Estimates, from a fitted model

Columns: ML-estimated formation enthalpy [eV/atom]; ML-estimated modulus of elasticity [gigapascals]; ML-estimated thermal conductivity [W/(m K)]; ML-estimated highest phonon frequency [cm⁻¹]; ML-estimated Debye characteristic temperature [K]
In₃Eu₅: -0.54 40.7 1.30 127 161
BiS0.5Se0.5I: -0.38 29.8 0.58 265 131
OsNa₂Cl₆: -1.28 19.6 1.03 339 172
P₂Ge₃S₁₁: -0.37 28.5 2.66 578 230
TlRbBr₂: -1.42 17.9 0.52 92.9 118
Mn0.6AsGe0.4: -0.23 85 3.79 277 285
Co₃As₂: -0.24 177 4.81 317 345
HoSBr [P4/nmm]: -2.29 41.0 2.24 302 188
Pt₁₁La₃: -0.78 181 18.4 198 238
HO3Br: -0.25 28.9 1.47 1763 247
Mo₀.₈H₀.₀₂W₀.₂O₂.₀₁: -2.06 245 10.3 850 518
Fe₂Ba₃F₁₂: -3.45 60 2.07 583 297
CoF₄: -1.63 36.6 2.67 713 272
In₅Eu₃O₁₂: -2.54 167 5.4 657 400
Ag2CO5Si: -1.57 51 1.02 1636 284
RuBi2: 0.08 104 3.87 186 198